| Formula | Functional | Interface energy [J/m²] |
|---|---|---|
| LaPb3–3C-SiC (110) interface | ML-DFT-r2SCAN | 1.99 |
| Ta5As4 on AlSb(001) | ML-DFT-r2SCAN | 1.14 |
| ScPd on Ga2AsSb(001) | ML-DFT-r2SCAN | 0.05 |
| In–α-Ga2O3 (0001) interface | ML-DFT-r2SCAN | 0.75 |
| YGa–diamond (100) interface | ML-DFT-r2SCAN | 3.39 |
| W2B–CdTe (110) interface | ML-DFT-r2SCAN | 2.17 |
| ZrZn on Cd2SeTe(001) | ML-DFT-r2SCAN | -0.16 |
| LaGa2 on β-Ga2O3(001) | ML-DFT-r2SCAN | -0.48 |